Estimates for ideal, clean interfaces

| compound | method | remark | result |
|---|---|---|---|
| Pm-3m ScAl3(100) on P63/mcm Zr5Al3C(10-10) | ML-predicted r2SCAN+rVV10 | - | work of separation (WoS) 3.2 J/m² |
| P63/mmc Co(10-10) on P6222 NbGe2(10-10) | ML-predicted r2SCAN+rVV10 | - | work of separation (WoS) 3.4 J/m² |
| R32 Ni3Se2(10-11) on P6/mmm ThNi2(10-11) | ML-predicted r2SCAN+rVV10 | - | work of separation (WoS) 2 J/m² |
| film of orthorhombic TcP3(100) on hexagonal LiO(0001) | ML-predicted r2SCAN+rVV10 | - | work of separation (WoS) 3.2 J/m² |
| film of hexagonal Zn(0001) on cubic CaSe(100) | ML-predicted r2SCAN+rVV10 | this method failed a lab check: work of separation | work of separation (WoS) 0.6 J/m² |
| film of cubic TmAu(111) on hexagonal Li3As(0001) | ML-predicted r2SCAN+rVV10 | this method failed a lab check: work of separation | work of separation (WoS) 1.2 J/m² |
| film of γ-Ni(110) on face-centered cubic Pt(100) | ML-predicted r2SCAN+rVV10 | - | work of separation (WoS) 4.4 J/m² |
| Cmc21 MoP2(010) on R-3c Ga2O3(10-11) | ML-predicted r2SCAN+rVV10 | this method failed a lab check: work of separation | work of separation (WoS) 1.4 J/m² |
| film of B2 ThTe(110) on pyrite-type PdSb2(100) | ML-predicted r2SCAN+rVV10 | - | work of separation (WoS) 1.7 J/m² |
| P63/mmc MoSe2(0001) on Pnma SrSnO3(001) | ML-predicted r2SCAN+rVV10 | - | work of separation (WoS) 0.4 J/m² |
| film of tetragonal NbPd3(112) on L12-ordered CuAu3(100) | ML-predicted r2SCAN+rVV10 | - | work of separation (WoS) 3.4 J/m² |
| film of tetragonal V8N(110) on 2H delafossite AgAlO2(10-10) | ML-predicted r2SCAN+rVV10 | this method failed a lab check: work of separation | work of separation (WoS) 3.3 J/m² |
| P42/mnm MgF2(100) on Fm-3m CaSe(100) | ML-predicted r2SCAN+rVV10 | - | work of separation (WoS) 0.4 J/m² |
| film of orthorhombic Pd7Se4(010) on orthorhombic Cu3Sn(100) | ML-predicted r2SCAN+rVV10 | - | work of separation (WoS) 2.2 J/m² |
| Pbcn V2C(110) on P4/mbm Hf3Si2(110) | ML-predicted r2SCAN+rVV10 | - | work of separation (WoS) 4.9 J/m² |
| VB(111)–CoAl(110) interface | ML-predicted r2SCAN+rVV10 | this method has passed no lab check, and failed one on pairs that react | interfacial cleavage energy 4.5 J/m² |
| P63/mmc Hf2S(10-12) on Cmmm Nb5B6(010) | ML-predicted r2SCAN+rVV10 | - | work of separation (WoS) 4.5 J/m² |
| film of CsCl-type PrMg(100) on cubic Nb3Sn(111) | ML-predicted r2SCAN+rVV10 | - | work of separation (WoS) 2.6 J/m² |
| LaInO3(001)–Pb(001) interface | ML-predicted r2SCAN+rVV10 | this method failed a lab check: a work of adhesion's change between two substrates | interfacial cleavage energy 0.6 J/m² |
| film of monoclinic HfTe3(001) on monoclinic Nb2Se(001) | ML-predicted r2SCAN+rVV10 | - | work of separation (WoS) 0.7 J/m² |
| film of B35 CoSn(10-10) on tetragonal TlInSe2(110) | ML-predicted r2SCAN+rVV10 | this method failed a lab check: work of separation | work of separation (WoS) 1.4 J/m² |
| film of cubic Ti2C(100) on bcc Cs(110) | ML-predicted r2SCAN+rVV10 | - | work of separation (WoS) 0.6 J/m² |
| film of tetragonal YB4(001) on α-Co2Si(100) | ML-predicted r2SCAN+rVV10 | - | work of separation (WoS) 4.6 J/m² |
| Al-terminated V2AlC(0001)–Hf(0001) interface | ML-predicted r2SCAN+rVV10 | this method has passed no lab check, and failed one on pairs that react | interfacial cleavage energy 3.6 J/m² |